# Machine-learning estimates for known or invented materials

Calculations on GaMnSe2 (P-6m2) with ML-r²SCAN (remark: without LO-TO splitting) yield a top optical phonon of 251 cm⁻¹.
Calculations on K7Mg2UI12F7 (C2/m) with ML-r2SCAN+U yield an electronic permittivity of 3.18.
With ML-r²SCAN, we obtain for crystalline SnTaAl2/Al2O3 (remark: a learned potential made the glass; this method failed a lab check) an effective work function of 3.91 eV.
With ML-HSE06 with spin-orbit coupling, we obtain for SrAgAs (P-62m) an estimated band gap of 0.04 eV.
Calculations on Cs2PdSe16 (P-4b2) with ML-r2SCAN+rVV10 yield an energy of formation of -0.30 eV per atom.
Calculations on ScNi2Ga on AlN(10-10) with ML-r2SCAN with HSE06 band edges (remark: this method failed a lab check) yield an electron barrier of 2.51 eV.
With ML-r²SCAN, we obtain for ZrAl2Cu4Ni2Pd4 (C2/m) a shear modulus of 60 GPa.
With ML-r²SCAN, we obtain for double perovskite CaSr2TeO6 a hole mass of 5.6 m_e.
With ML-r²SCAN, we obtain for Y2Nb2Ag6Te4PtSe8 (P21) a mean lattice thermal conductivity with one isotope of each element at 300 K by the Boltzmann equation in r2SCAN of 0.56 W/(m K).
With ML-r2SCAN+rVV10, we obtain for tetragonal ZrO2(001) with a cubic Cu3NbS4(100) overlayer (remark: this method failed a lab check) a work of separation of 0.64 J/m².
Calculations on Co3Hf/HfO2 with ML-r²SCAN (remark: a learned potential made the glass) yield a unrelaxed work of separation of 3.04 J/m².
With ML-r²SCAN, we obtain for BaHf4(PO4)6 (R-3) a hole mass of 18.7 m_e.
With ML-r2SCAN+rVV10, we obtain for Rb2Li6HfTe6 (R-3) a bulk modulus of 24.6 GPa.
Calculations on the (001) facet of CBrF3 (Cmce) with ML-r2SCAN+rVV10 yield an ionization potential of 7.90 eV.
With ML-r²SCAN, we obtain for Mg12Al4Zn3PdPt2 (Cmmm) a plasma frequency of 4.65 eV.
Calculations on Fddd Ag2SO4(001) on P63/mmc Na3P(0001) with ML-r2SCAN+rVV10 with HSE06 band edges yield a valence offset (film less substrate) of -1.81 eV.
With ML-r2SCAN+rVV10, we obtain for Bi2OS2 (R3m) (remark: without LO-TO splitting) a top optical phonon of 419 cm⁻¹.
Calculations on Ga2GeTe (I-42d) with ML-r²SCAN (remark: without LO-TO splitting) yield a top optical phonon of 283 cm⁻¹.
With ML-r2SCAN and r2SCAN+rVV10, we obtain for ordered MgS0.2Se0.8 (I-4m2) an electronic permittivity of 4.16.
With ML-r2SCAN, from the Fermi surface, we obtain for ErZnAl (P63/mmc) a mean plasma frequency of 4.71 eV.
With ML-r2SCAN+U, we obtain for Ca2MnSO6 (P-1) (remark: without LO-TO splitting) a top optical phonon of 923 cm⁻¹.
Calculations on Ga7SiCN7 (P2) with ML-r²SCAN (remark: without LO-TO splitting) yield a top optical phonon of 822 cm⁻¹.
Calculations on Mg2Ga2O5 (C2) with ML-r²SCAN yield a hole mass of 3.21 m_e.
With ML-r²SCAN, we obtain for tellurium in ruthenium at 700 K a free energy of segregation to grain boundaries of -1.01 eV.